formula; space group; case; functional; remark; (+/0) defect level above the top of the valence band [eV]
Ba3MoO6; Fm-3m; interstitial Mo; ML-r²SCAN with HSE06 band edges; further charges may be stable; 3.27